At the ML-r2SCAN meta-GGA level, intermetallic Yb<sub>2</sub>Au<sub>3</sub>Sn<sub>2</sub> in R-3m shows an imaginary part of the interband dielectric function at 3 eV of 12. According to ML-r2SCAN meta-GGA, MgAlTe in P63/mmc has an imaginary part of the interband dielectric function at 3 eV of 15.